Machine-learning estimates for materials that may not exist (not simulated directly):

monoclinic Ag2In2TiSe6 (Cc) was studied in ML-r2SCAN+rVV10, where its elastic constant (C33) equals 52 GPa.
Within ML-r²SCAN, Al31ReO48 (R3) is found to have a highest phonon frequency of 899 cm-1.
Within ML-r²SCAN, MgAu3Al6 (P3m1) is found to have a net moment of 0.000 μB/atom.
orthorhombic SrScPtZn2 (Imm2) was studied in ML-r²SCAN, where its plasmonic quality −ε1/ε2 at 633 nm equals 0.53.